Estimates, from a fitted model

# ML-estimated Debye temperature [K]; ML-estimated total thermal conductivity [W/(m K)]; ML-estimated formation enthalpy [eV per atom]
Co-Ag compound CoAg [P2$_1$3] | 281, 40.8, 0.25
ruthenium tungsten carbide (Ru$_6$W$_6$C) | 380, 13.5, -0.01
In2CoTe4 [C2/m] | 175, 1.52, -0.32
Rh$_3$Si$_{0.17}$P$_{0.83}$ | 344, 11.8, -0.54
Co$_3$Mn$_2$As$_2$O$_2$ | 336, 3.15, -0.81
erbium copper germanide (Er$_3$Cu$_8$Ge$_4$) | 324, 15.2, -0.47
barium chromium phosphide (BaCr$_2$P$_2$) | 350, 9.5, -0.79
LaGe$_2$PS$_3$ | 274, 1.29, -1.06